Sb21Te45S34 glass
functional: ML-r²SCAN+rVV10
remark: a learned potential made the glass
per-atom formation energy: -0.02 eV atom⁻¹

amorphous La39Al32Si16Mg13 oxide
functional: ML-r²SCAN+rVV10
remark: a learned potential made the glass
per-atom formation energy: -3.40 eV atom⁻¹

glassy W68Si23B9
functional: ML-DFT-r2SCAN
remark: a learned potential made the glass
per-atom formation energy: 0.16 eV atom⁻¹

53.7HfO2–41.1ZrO2–5.3Al2O3 glass (mol%)
functional: ML-r²SCAN+rVV10
remark: a learned potential made the glass
per-atom formation energy: -3.66 eV atom⁻¹